Sb as a dilute alloying solute in body-centered cubic Ta was studied in ML-r2SCAN meta-GGA, where its heat of solution ΔH<sub>sol</sub> from the pure element equals -0.46 eV.
Within ML-r2SCAN meta-GGA, Y as a dilute alloying solute in Cr in P6<sub>3</sub>/mmc is found to have a heat of solution ΔH<sub>sol</sub> from the pure element of 2.90 eV.